Rough figures, taken from calculations and perturbed at random.

For a ZrRuSi/F-terminated diamond (111) Schottky junction (remark: this method failed its lab check), the approximate r2SCAN with HSE06 band edges hole barrier is 4.1 eV.
Property: migration barrier (within the (0 0 1) plane); system: diffusion of interstitial boron in tetragonal zirconia (q = +3) (remark: With this defect the whole of the smaller supercell can distort from the tetragonal structure, and fall in r2SCAN by 0.2 eV); approximate HSE06 value: 0.6 eV.
In this work, the segregation energy (from the interior of GaAs) for C_As at the Al0.5Ga0.5As/GaAs(001) interface (2D concentration of 0.78×10¹⁴ atoms per cm²) at the approximate r2SCAN level is -0.22 eV.
For diffusion of titanium-site rhenium via titanium vacancies in C54 titanium disilicide (remark: In r2SCAN the search met a form with two or more host atoms on other elements' sites, 1.6 eV under the path's top), the top of the highest hop in which the guest moves at the approximate r2SCAN level of theory is about 5.1 eV.
In this work, the solute-vacancy binding energy (positive if they attract) for Si migration by the vacancy mechanism in Al (Fm-3m, fcc, on Al's site, paired with a vacancy of Al) at the approximate r2SCAN level is about 0.09 eV.
Property: partition energy (inside Si0.5Ge0.5 less inside Si); system: Sn in place of Ge or Si at the interface of Si0.5Ge0.5 on Si(111) (1.95×10¹⁴ per cm²) (remark: the alloy is an ordered stand-in); approximate HSE06 value: about -0.1 eV.
Using approximate HSE06, we find that the migration barrier (in all three dimensions) for O migration by the interstitial mechanism in SiGe (F-43m, ordered zinc-blende, charge 0) (remark: The final single points moved r2SCAN's barrier by -0.16 eV, so it depends on the k-points, or on which electronic state a run finds) is about 2.54 eV.
The entry for diffusion of tantalum-site copper via tantalum vacancies in rock-salt tantalum carbide records the approximate r2SCAN top of the highest hop in which the guest moves as 0.35 eV.
In approximate HSE06, the binding energy (positive if they attract) (between neutral defects) associated with Be on C's site next to Sn on C's site in C (Fd-3m) is 5.39 eV.
For fluorine at the oxygen position adjacent to zinc at the aluminum position in alpha-alumina, approximate HSE06 gives the binding energy (positive if they attract) (F_O(+1) + Zn_Al(0) → F_O–Zn_Al(+1)) as about 0.85 eV.
For a system consisting of silicon at the germanium position adjacent to a germanium vacancy defect in rutile germanium dioxide (P42/mnm, tetragonal) (remark: Si_Ge–v_Ge can rearrange into a lower defect), the approximate HSE06 metastable transition level below conduction band (-1/-2) is 2.2 eV.
Density functional theory with approximate HSE06 + spin-orbit coupling puts the segregation energy from the bulk for In substituting for Si in plane 4 (site 1, 4 Si neighbors) at the a-Ti0.50Si0.50/Si interface, sample 11 at -1.15 eV.
